Estimated by a model fitted to DFT

Calculations on the 1NN complex of one K atom in place of a host Hf atom with an interstitial C atom in monoclinic HfO2 with ML-predicted HSE06 yield a binding energy (positive if they attract) (Fermi level at the conduction band's bottom) of -1.06 eV.

With ML-predicted HSE06, we obtain for one C atom in place of a host Si atom directly beside a single Cl atom replacing Si in 4H-SiC (P63mc) a binding energy of the 0 complex of 0.83 eV.